Estimates from a network trained on simulations for materials that may not exist (not first-principles results).

When SrFeVO5 (C2/c) is calculated with ML-r2SCAN+U, the bulk modulus is 90 GPa.

We ran ML-PBEsol on cubic ScAuSb (F-43m) and found that its phonon-limited resistivity at 300 K is 45.0 μΩ cm.

We ran ML-r2SCAN+rVV10 with HSE06 band edges on PdTe2/single-layer GeSe (remark: this method failed a lab check) and found that its electron barrier is 1.30 eV.

We ran ML-r²SCAN on the tetragonal Y2Au2In (110) surface (P4/mbm) and found that its surface energy is 1.25 J/m2.

When Hg0.1875Cd0.25Mg0.5625Te/CdTe (substrate: Hg0.625Mg0.375Te(001)) is calculated with ML-HSE06 + spin-orbit coupling (remark: this method failed a lab check), the hole barrier from the first layer into the second is -0.26 eV.

When amorphous SiO2/HfO2 with an oxide layer of 75% Cs and 25% Al is calculated with ML-r²SCAN (remark: a learned potential made the glass; this method failed a lab check; the HfO2 is largely crystalline), the threshold shift is -1.750 V.

When BP(110) grown on Cu2CdSiTe4(001) is calculated with ML-r2SCAN+rVV10 with HSE06 band edges, the valence offset (film less substrate) is -0.77 eV.

When LaAl0.25Y0.75O3/PbSnO3 (substrate: LaInO3(001)) is calculated with an ML model of a dielectric-dependent hybrid + spin-orbit coupling (remark: this method failed a lab check), the hole barrier from the first layer into the second is -0.51 eV.

We ran ML-r2SCAN with HSE06 band edges on H_i in orthorhombic Y2TeO6 (P2_12_12_1) (in the growth that favours it most) (remark: further charges may be stable) and found that its formation energy with Fermi level in mid gap is 0.33 eV.

We ran ML-r2SCAN+rVV10 with HSE06 band edges on a CuAu(101) contact on CsGeI3(11-20) (remark: this method failed a lab check) and found that its electron barrier is 0.50 eV.

When amorphous Zr0.47Ta0.38Ca0.11Hf0.04O2.08 is calculated with ML-r²SCAN (remark: a learned potential made the glass), the static dielectric constant is 20.5.

When monoclinic C15H12BrN3O (P2_1) is calculated with ML-HSE06, the estimated band gap is 3.71 eV.

When CaIr on amorphous Al2O3 with 2 O/nm² between them is calculated with ML-r²SCAN (remark: a learned potential made the glass), the unrelaxed work of separation is 2.47 J/m².

We ran ML-r2SCAN+rVV10 on trigonal In2Sn6Ge9Se15S3 (P3m1) and found that its bulk modulus is 29.8 GPa.

We ran ML-r²SCAN on the (Ga_Ti + Ti_Ga) defect complex in cubic TiGa3 (Pm-3m) (charge: 0) and found that its energy to exchange two nearby atoms is 1.62 eV.

When monoclinic Nd14Tl7Cu9S29 (C2/m) is calculated with ML-r²SCAN (remark: without LO-TO splitting), the top optical phonon is 339 cm-1.